Formula; Symmetry; Theory; E_onset (direct absorption, α = 10/μm) [eV]
RbTaBe₂Sb₂O₁₀; P1; ML-r2SCAN shifted to the HSE06 gap; 5.62
Ba₂SnO₄; I4/mmm; ML-r2SCAN shifted to the HSE06 gap; 5.45
FrSnAt₃; R3m; ML-r2SCAN+rVV10 shifted to the HSE06 gap; 1.83
Hf2Pt2GaBi; I-42d; ML-r2SCAN shifted to the HSE06 gap; 1.85
C₁₂H₁₆F₆NiO₂S₂; P1̄; ML-r2SCAN+rVV10 shifted to the HSE06 gap; 5.25
SnHSeBr; R3m; ML-r2SCAN+rVV10 shifted to the HSE06 gap; 2.96
Ag₂AlAsSe₄; I4̄; ML-r2SCAN+rVV10 shifted to the HSE06 gap; 2.05
Fe₃B₇O₁₃At; F4̄3c; ML-r2SCAN+U shifted to the HSE06 gap; 5.05
ZnRhAsO₆; P4₂nm; ML-r2SCAN shifted to the HSE06 gap; 1.56
C₁₄H₁₃IN₂O₂Te; P1̄; ML-r2SCAN+rVV10 shifted to the HSE06 gap; 2.66
Zn₄Cr₆FeCoS₁₆; P1̄; ML-r2SCAN shifted to the HSE06 gap; 1.99
BiMg₂O₂(SbO₄); Cmcm; ML-r2SCAN shifted to the HSE06 gap; 5.02
Ca₃Fe₄O₉; Cmm2; ML-r2SCAN shifted to the HSE06 gap; 4.25
Sm2O2Se; P-3m1; ML-r2SCAN shifted to the HSE06 gap; 4.59
CsVF6; P-4m2; ML-r2SCAN shifted to the HSE06 gap; 5.10
P₁₈H₂₂MgO₁₄; P1̄; ML-r2SCAN+rVV10 shifted to the HSE06 gap; 4.31
NaNO₂; P3₁21; ML-r2SCAN shifted to the HSE06 gap; 5.47
MgTcF₆; C2/m; ML-r2SCAN+rVV10 shifted to the HSE06 gap; 6.35
K3Sc6O10I; P2/m; ML-r2SCAN shifted to the HSE06 gap; 5.56
Sc₄Cd₂Te₃Se₃S₂; C2; ML-r2SCAN+rVV10 shifted to the HSE06 gap; 2.56
BaAgO2Br; Cmcm; ML-r2SCAN shifted to the HSE06 gap; 3.72
Ba₄Hf₃TiO₁₂; Im3̄m; ML-r2SCAN shifted to the HSE06 gap; 4.77
Zn₅Te₃O₂; I4̄m2; ML-r2SCAN shifted to the HSE06 gap + SOC; 2.65
LiNpF₄; C2/c; ML-r2SCAN shifted to the HSE06 gap; 5.65